Sr2Al3Zn5Ge9 (Pmc21), (010) surface by ML-r2SCAN meta-GGA => work function Φ 4.0 eV
trigonal PdPt5 intermetallic (P-3m1, no. 164), (0001) slab by ML-r2SCAN meta-GGA => work function Φ 5.5 eV
rhombohedral Mg3Pb2 intermetallic (R-3c, no. 167), (10-14) slab by ML-r2SCAN meta-GGA => work function Φ 3.9 eV
Fe5CoGaGe (Pmm2), (111) surface by ML-DFT (PBEsol) => work function Φ 4.5 eV
orthorhombic lanthanum scandium selenide (LaSc4Se6) (Cmcm, no. 63), (010) slab by ML-r2SCAN meta-GGA => work function Φ 3.7 eV
tetragonal Pt2Fe3Nb8MnTa12 (112) surface (P4/mmm, no. 123) by ML-r2SCAN meta-GGA => work function Φ 4.1 eV
rhombohedral scandium bismuth selenide (Sc4BiSe4) (R-3m, no. 166), (10-11) slab by ML-r2SCAN meta-GGA => work function Φ 4.0 eV
rhombohedral Y2Si3Ge3 (01-18) surface (R3m, no. 160) by ML-r2SCAN meta-GGA => work function Φ 4.1 eV